Machine-learning estimates, not calculations

{"formula": "VRh3(100)/Sr3P4(110) junction", "xc": "ML-predicted r2SCAN+rVV10", "remark": "this method failed a lab check: work of separation", "work of separation [J/m²]": 2.64}